Task: estimate the ML-DD-RSH-CAM result for interstitial Tl in TlBa(NO2)3 in R3 (remark: further charges may be stable).
Answer: charge-state transition level (+/0) referenced to the VBM 4.07 eV

Task: estimate the ML-r2SCAN result for BaHf8Mg7O24 (112) in I-4m2.
Answer: γ_surf 1.43 J m-2